Estimates from a network trained on simulations for materials that may not exist

Calculations on BiGd(CO3)2 (space group C2/c) with ML-r2SCAN yield an electron-polaron binding energy Eb of 252 meV.
With ML-r2SCAN+rVV10, we obtain for amorphous 29In2O3·46.5SnO2·24.5WO3 (remark: a learned potential made the glass) a mean coordination of the cations of 5.7.
With ML-PBEsol, we obtain for half-Heusler BiGdNi a magnetization M of 0.00 μB/atom.
With ML-r2SCAN with HSE06 band edges, we obtain for Al_Ti in As2O7Ti (space group C2/c, No. 15) (remark: further charges may be stable) a (0/−) acceptor level below the conduction band of 3.5 eV.
Calculations on IrPd2Ta (space group I4/mmm, No. 139) with ML-r2SCAN yield a magnitude of the spin polarisation of the Fermi-level density of states of 3 %.
With ML-r2SCAN, we obtain for neutral Vac_W in S2SbW2 (space group P21/m, No. 11) (at the W-rich extreme) a net magnetic moment change Δμ of 0.0 μB.
With ML-HSE06, we obtain for MgNiF4 (space group I41md) a predicted direct band gap of 6.6 eV.
With ML-r2SCAN and r2SCAN+rVV10, we obtain for Ac3AsCdIn2S10 (space group P21/m, No. 11) a highest longitudinal-optic (LO) polar mode frequency of 381 1/cm.
With ML-r2SCAN, we obtain for MnCoAs2 (space group Pmn21) a degree of transport spin polarisation of 52 %.
Calculations on neutral Vac_O in BCsNa2O3 (space group Pmmn, No. 59) (at the O-rich extreme) with ML-r2SCAN yield a net magnetic moment change Δμ of 0.0 μB.
With ML-r2SCAN, we obtain for Si2SrY2 (space group P4/mbm, No. 127) a CIE L* of 74.
Calculations on Al2Au2Sn (space group P4/mbm, No. 127) with ML-r2SCAN yield a density of states at the Fermi level of 0.31 per eV per atom.